Estimates for ideal, clean interfaces

Formula & Functional & Remark & Work of separation [J/m²] \\
\hline
ZrB$_{12}$(110) on top of TaSb$_2$(001) & ML-estimated r²SCAN+rVV10 & - & 3.5 \\
CoB(001) on top of hexagonal Co(10$\bar{1}$0) & ML-estimated r²SCAN+rVV10 & - & 4 \\
NdSe(100) on top of PdCu$_3$(100) & ML-estimated r²SCAN+rVV10 & - & 2.1 \\
P63/mcm Sc5Si3(0001) on P63/mmc YSF(0001) & ML-estimated r²SCAN+rVV10 & this method failed a lab check: work of separation & 1.6 \\
P-3m1 SrMg2Sb2(0001) on P-6m2 InSe(0001) & ML-estimated r²SCAN+rVV10 & - & 0.3 \\
Tc(0001) on top of TbZn(111) & ML-estimated r²SCAN+rVV10 & - & 3.6 \\
ZrSi(010) on top of Dy(10$\bar{1}$0) & ML-estimated r²SCAN+rVV10 & - & 2.7 \\
Ti$_3$Se$_4$(10$\bar{1}$0) on top of SrF$_2$(110) & ML-estimated r²SCAN+rVV10 & this method failed a lab check: work of separation & 0.8 \\
LiPb(01$\bar{1}$2) on top of Al(110) & ML-estimated r²SCAN+rVV10 & - & 1.1 \\
Fm-3m Pd(111) on Pnma Ni2Si(001) & ML-estimated r²SCAN+rVV10 & - & 4.5 \\
Ni(111) on top of CuAl$_2$(110) & ML-estimated r²SCAN+rVV10 & - & 4.2 \\
R-3m NaHoS2(10-14) on P42/mnm SnO2(100) & ML-estimated r²SCAN+rVV10 & - & 0.6 \\
C2/c ZrMo2O8(001) on Pbca PdSe2(001) & ML-estimated r²SCAN+rVV10 & - & 0.3 \\
RuAl(100) on top of BaB$_2$O$_4$(11$\bar{2}$0) & ML-estimated r²SCAN+rVV10 & this method failed a lab check: work of separation & 1.2 \\
Fm-3m PbS(100) on R-3m NaRhO2(10-14) & ML-estimated r²SCAN+rVV10 & - & 1 \\
WB$_2$(0001) on top of rhombohedral Al$_2$O$_3$(0001) & ML-estimated r²SCAN+rVV10 & this method failed a lab check: work of separation & 1.7 \\